Values estimated by a neural network for known or invented materials (not first-principles results):

* AlGaN2(010) (Pmc2_1) [wurtzite (10-10)] covered by Ni2Si(100) (Pnma): ML-r2SCAN+rVV10 (remark: this method failed a lab check) work of separation 2.72 J/m²
* LaCuOS(102) (P4/nmm) covered by ZrSiS(001) (P4/nmm), lattice match 2: ML-r2SCAN+rVV10 (remark: this method failed a lab check) work of separation 0.72 J/m²
* ZnSe2(110) (Pa-3) covered by As2Te3(001) (C2/m): ML-r2SCAN+rVV10 (remark: this method failed a lab check) work of separation 0.36 J/m²
* TiCoSb(110) (F-43m) covered by Al(110) (Fm-3m): ML-r2SCAN+rVV10 (remark: this method failed a lab check) work of separation 2.56 J/m²
* AlSb(110) (F-43m) covered by TaP(001) (I4_1md): ML-r2SCAN+rVV10 (remark: this method failed a lab check) work of separation 2.78 J/m²
* InSe(0001) (P6_3/mmc) covered by SnTe(111) (Fm-3m): ML-r2SCAN+rVV10 (remark: this method failed a lab check) work of separation 0.26 J/m²
* Na3OCl(100) (Pm-3m) covered by Si2CN4(100) (Aea2): ML-r2SCAN+rVV10 (remark: this method failed a lab check) work of separation 1.66 J/m²
* Fm-3m Pt(100) on P3121 Te(10-10): ML-r2SCAN+rVV10 (remark: this method failed a lab check) work of separation 2.61 J/m²
* SrRuO3(010) (Pnma) covered by CuAl2(101) (I4/mcm): ML-r2SCAN+rVV10 (remark: this method failed a lab check) work of separation 3.58 J/m²
* Im-3m Li(100) on P6/mmm TiB2(10-11): ML-r2SCAN+rVV10 (remark: this method failed a lab check) work of separation 2.20 J/m²
* La(0001) (P6_3/mmc) covered by AlTi4N3(0001) (P6_3/mmc): ML-r2SCAN+rVV10 (remark: this method failed a lab check) work of separation 2.98 J/m²
* P63/mmc Pr(0001) on P42/mnm MgH2(100), fit 3: ML-r2SCAN+rVV10 (remark: this method failed a lab check) work of separation 1.38 J/m²
* CuBr(110) (F-43m) covered by LiF(100) (Fm-3m): ML-r2SCAN+rVV10 (remark: this method failed a lab check) work of separation 0.14 J/m²
* ZnS(110) (F-43m) covered by RbCl(110) (Fm-3m): ML-r2SCAN+rVV10 (remark: this method failed a lab check) work of separation 0.33 J/m²
* PbTiO3(100) (P4mm) covered by LaSe(100) (Fm-3m): ML-r2SCAN+rVV10 (remark: this method failed a lab check) work of separation 1.72 J/m²
* Ta2B(001) (I4/mcm) covered by VH2(111) (Fm-3m): ML-r2SCAN+rVV10 (remark: this method failed a lab check) work of separation 4.28 J/m²
* BeO(11-20) (P6_3mc) covered by YCu5(10-10) (P6/mmm): ML-r2SCAN+rVV10 (remark: this method failed a lab check) work of separation 1.00 J/m²
* Fm-3m Cu(100) on Fm-3m Au(111): ML-r2SCAN+rVV10 (remark: this method failed a lab check) work of separation 2.88 J/m²
* P4/nmm SnO(001) on Cmce Bi2TeO6(010): ML-r2SCAN+rVV10 (remark: this method failed a lab check) work of separation 0.96 J/m²
* Gd3NbO7(111) (Cmcm) covered by SrBiO3(011) (P2_1/c), lattice match 2: ML-r2SCAN+rVV10 (remark: this method failed a lab check) work of separation 1.95 J/m²
* C2/c Ta2O5(100) on P6/mmm SrAg5(0001): ML-r2SCAN+rVV10 (remark: this method failed a lab check) work of separation 1.08 J/m²
* CdSe(100) (F-43m) covered by HfO2(101) (P4_2/nmc): ML-r2SCAN+rVV10 (remark: this method failed a lab check) work of separation 0.61 J/m²
* P-3m1 HfSe2(0001) on C2/m ZnV2O6(001): ML-r2SCAN+rVV10 (remark: this method failed a lab check) work of separation 0.33 J/m²
* MnF2(110) (P4_2/mnm) covered by RbCl(100) (Fm-3m): ML-r2SCAN+rVV10 (remark: this method failed a lab check) work of separation 0.37 J/m²
* P-3m1 Sc2C(0001) on Cmcm CaTi2O4(001): ML-r2SCAN+rVV10 (remark: this method failed a lab check) work of separation 2.42 J/m²
* Ni3Ge(110) (Pm-3m) covered by PrHg(110) (Pm-3m): ML-r2SCAN+rVV10 (remark: this method failed a lab check) work of separation 3.38 J/m²
* R-3m PtCoO2(0001) on P3221 SiO2(10-10), fit 3: ML-r2SCAN+rVV10 (remark: this method failed a lab check) work of separation 3.83 J/m²
* YNbO4(010) (C2/c) covered by Ti3Al(10-10) (P6_3/mmc): ML-r2SCAN+rVV10 (remark: this method failed a lab check) work of separation 2.15 J/m²
* Fm-3m TaN(100) on I4/mmm NbGa3(001): ML-r2SCAN+rVV10 (remark: this method failed a lab check) work of separation 2.48 J/m²
* F-43m ThNiSn(110) on P-4m2 AlInP2(112) [zincblende (110)]: ML-r2SCAN+rVV10 (remark: this method failed a lab check) work of separation 1.81 J/m²
* AgInS2(101) (I-42d) covered by NiAl(110) (Pm-3m): ML-r2SCAN+rVV10 (remark: this method failed a lab check) work of separation 1.35 J/m²
* Nd2O3(0001) (P-3m1) covered by TiGa3(101) (I4/mmm): ML-r2SCAN+rVV10 (remark: this method failed a lab check) work of separation 1.32 J/m²